Machine-learning estimates, not calculations

polar orthorhombic HfO2 (Pca21), substitutional tantalum on the hafnium sublattice paired with interstitial carbon / estimated HSE06 / binding energy (attraction positive) for Ta_Hf(-5) + C_i(-2) → Ta_Hf–C_i(-7) -0.06 eV
silicon, interstitial Cu as a nearest neighbour of N occupying one Si site / ML-estimated HSE06 / energy gain upon N_Si(-1) + Cu_i(+1) → N_Si–Cu_i(0) 1.51 eV
cubic diamond (carbon), germanium on a lattice site next to vanadium on a lattice site / ML-hybrid DFT (HSE06) / pairing energy ((Ge_C–vanadium_C)⁻ from Ge_C⁰ + vanadium_C⁻, positive means attraction) -0.97 eV
α-Al2O3, Ga on Al's site next to Re on Al's site / ML-predicted HSE06 / binding energy of the pair in charge state +4 -0.12 eV
InGaZnO4 (P2/m), interstitial H atom directly beside Sb at a site normally held by In, an ordered alloy / ML-estimated HSE06 / equilibrium binding energy at the valence band's top -0.67 eV
wurtzite GaN (P63mc), interstitial Be directly beside an interstitial Ga atom / surrogate HSE06 / reaction energy gain for Be_i(+2) + Ga_i(+3) → Be_i–Ga_i(+5) -2.05 eV
wurtzite AlN (P63mc), K substituting for Al with substitutional Be on the Al site as its nearest neighbour / ML-estimated HSE06 / binding energy (positive if they attract) (Be_Al(0) + K_Al(0) → Be_Al–K_Al(0)) 1.38 eV
monoclinic Ga2O3, S on the O sublattice adjacent to the Ba-on-Ga substitution / surrogate HSE06 / binding energy associated with Ba_Ga(0) + S_O(+4) → Ba_Ga–S_O(+4) 2.21 eV
diamond-cubic Ge (Fd-3m, no. 227), vacancy adjacent to vanadium at an interstitial site / estimated HSE / binding energy (V_Ge^2- + vanadium_i^+ -> (V_Ge-vanadium_i)^-, positive means attraction) 2.65 eV
zinc-blende GaAs, 1NN complex of substitutional Cl on the As site with F on the As sublattice / ML-predicted HSE06 / neutral complex dissociation energy 1.32 eV
cubic Sc2O3 (Ia-3), F_O-Te_O complex / estimated HSE06 / binding energy (attraction positive) for F_O(-1) + Te_O(0) → F_O–Te_O(-1) 1.22 eV
4H-SiC (P63mc), aluminum replacing a silicon atom next to hafnium replacing a silicon atom / ML-estimated HSE06 / binding energy (positive if they attract) (Fermi level at the conduction band's bottom) 0.02 eV
CuAu-I ordered InGaAs2 (P-4m2), Mg on the In sublattice and substitutional Sc on the In site on neighbouring sites, an ordered alloy / ML-estimated HSE06 / binding energy (positive if they attract) (Mg_In(-1) + Sc_In(0) → Mg_In–Sc_In(-1)) -0.03 eV
bixbyite In2O3 (Ia-3), complex of Be at an In site and Zr substituting for In / ML-predicted HSE06 / defect-pair binding energy for Be_In(-1) + Zr_In(+1) → Be_In–Zr_In(0) 0.52 eV
alpha-quartz SiO2 (P3221), nearest-neighbour configuration of the F_O substitutional defect and one Na atom in place of a host Si atom / estimated HSE06 / pair binding energy at total charge -2 4.72 eV
ZB InP, F at an interstitial site paired with the P-on-In substitution at nearest-neighbour distance / ML-HSE06 / charge-conserving binding energy for P_In(0) + F_i(-1) → P_In–F_i(-1) 0.51 eV
bulk 2H-MoS2, Na occupying one Mo site paired with a single Si atom replacing S at nearest-neighbour distance / estimated HSE06 / binding energy (positive if they attract) (Na_Mo(-2) + Si_S(0) → Na_Mo–Si_S(-2)) 1 eV
hexagonal La2O3 (P-3m1), nearest-neighbour configuration of the Sc_La substitutional defect and an interstitial Ni atom / estimated HSE06 / reaction energy gain for Sc_La(-1) + Ni_i(-1) → Sc_La–Ni_i(-2) 0.52 eV
wurtzite ZnO, carbon at an oxygen site next to a sodium atom occupying a zinc site / surrogate HSE06 / binding energy (attraction positive) for C_O(+1) + Na_Zn(-1) → C_O–Na_Zn(0) 1.04 eV